## pyrochlore Mo2Y2O7
ML-DFT-r2SCAN results
remark: without LO-TO splitting
ω_max(Γ): 731 cm-1

## Sc2OS2 (P4/nmm), at 300 K
ML-r²SCAN+rVV10 results
κ_lat without phonon-isotope scattering: 8.9 W m-1 K-1

## Ta(110) on MgGa2O4(001)
ML-r²SCAN+rVV10 results
remark: this method failed a lab check
work of separation: 1.64 J/m^2

## PdH/CdS(000-1)
ML-DFT-r2SCAN results
specific interface energy γi: 0.26 J/m^2

## Nb2Mg4O9 (Pbcn)
ML-DFT-r2SCAN results
average electron effective mass: 3.3 m_0

## amorphous Zn26In12.3Sn5.7O55.9
ML-DFT-r2SCAN results
remark: a learned potential made the glass
static dielectric constant ε0: 14.5

## amorphous Si86Al14 oxynitride with 51% N
ML-r²SCAN with HSE06's shift results
remark: a learned potential made the glass; this method failed a lab check
estimated Tauc band gap: 5.19 eV

## RhScBa3O6 (R-3c)
ML-DFT-r2SCAN results
remark: without LO-TO splitting
ω_max(Γ): 569 cm-1

## Fe2Ti7O17 (P-1)
ML-DFT-HSE06 results
estimated energy band gap: 3.38 eV

## amorphous Si65Sc19Y11Al5 oxide
an ML model of a learned potential results
mass per unit volume: 2.80 g/cm3

## amorphous Ga22.3Sn9.2Zn8.4O60.2
ML-r²SCAN+rVV10 results
remark: a learned potential made the glass
density (d): 5.72 g/cm3

## Na2MgBe10P8 (R-3m)
ML-r²SCAN+rVV10 results
isotopically pure average lattice thermal conductivity at 300 K (r2SCAN, BTE): 8.2 W m-1 K-1

## Fe2V3P12 (R3m)
ML-DFT-r2SCAN results
formation energy per atom: -0.48 eV/atom

## amorphous Al30.9La5.9P2.3O60.9
ML-DFT-r2SCAN results
remark: a learned potential made the glass
static dielectric constant ε0: 10.6

## CdSrSbCl (R-3m)
ML-r²SCAN+rVV10 results
average electron effective mass: 0.197 m_0

## NiTc2Co7TlTi3 (R3)
ML-DFT-r2SCAN results
plasma frequency ωp: 2.10 eV

## HfAl3Sc4 (P4/mmm)
ML-DFT-r2SCAN results
modulus of rigidity: 45.8 GPa

## GaNb8B4 (C2/m)
ML-DFT-r2SCAN results
electrical resistivity at 300 K: 50 micro-ohm cm

## VZn2N3 (Cmc2_1), Ti_Zn center
ML-DFT-HSE06 results
remark: further charges may be stable
(+/0) CTL above the VBM: 2.24 eV

## SnLiY (11-21) surface (P-62m)
ML-DFT-r2SCAN results
specific surface energy: 1.08 J/m^2

## Mg2GeS4 (R3), Vac_S center
ML-r²SCAN with HSE06 band edges results
remark: further charges may be stable
(+/0) CTL above the VBM: 1.14 eV

## C2H9N9O (Pca21)
ML-PBEsol+U results
remark: without LO-TO splitting
ω_max(Γ): 3331 cm-1

## V2MnO6 (C2/c)
ML-r²SCAN+U, with HSE06's ε∞ results
static dielectric constant κ: 8.9

## Tc2Fe11Ga8Al5Zr (01-15) surface (R-3m)
ML-DFT-r2SCAN results
WF: 4.33 eV